ML estimates for possibly hypothetical materials

tetragonal La<sub>5</sub>Mo<sub>7</sub>Se<sub>7</sub>N<sub>7</sub>(100) surface [#107] / ML-r2SCAN meta-GGA / surface energy 1.1 J/m²
Sc3In2N5 [C2/m], (110) surface / ML-r2SCAN+rVV10 / surface energy 1.5 J/m²
monoclinic Tl<sub>2</sub>Cu<sub>5</sub>In<sub>5</sub>(SO<sub>4</sub>)<sub>12</sub>(110) surface [#10] / ML-r2SCAN meta-GGA / surface energy 0.4 J/m²
monoclinic Ni<sub>3</sub>MgSi<sub>2</sub>O<sub>8</sub>(010) surface [#15] / ML-r2SCAN meta-GGA / surface energy 1.6 J/m²
KRbIrF6 [P4/ncc], (201) surface / ML-r2SCAN meta-GGA / surface energy 0.2 J/m²
monoclinic C<sub>7</sub>H<sub>10</sub>O<sub>4</sub>S<sub>2</sub>(010) surface [#9] / ML-r2SCAN meta-GGA / surface energy 0.1 J/m²
orthorhombic BaAgScS<sub>3</sub>(011) surface [#63] / ML-DFT (PBEsol) / surface energy 0.5 J/m²
triclinic C<sub>5</sub>H<sub>9</sub>NO<sub>6</sub>P<sub>2</sub>S(10-1) surface [#2] / ML-DFT (PBEsol) / surface energy 0.1 J/m²
monoclinic AgZn<sub>2</sub>GaSe<sub>4</sub>(111) surface [#8] / ML-r2SCAN+rVV10 / surface energy 0.5 J/m²
rhombohedral rhodium(0001) surface [#166] / ML-r2SCAN meta-GGA / surface energy 2.2 J/m²
Mn2In2O7 [Fd-3m], (211) surface / ML-r2SCAN meta-GGA / surface energy 1.8 J/m²
orthorhombic CuPdSiTe<sub>3</sub>(100) surface [#19] / ML-r2SCAN+rVV10 / surface energy 0.4 J/m²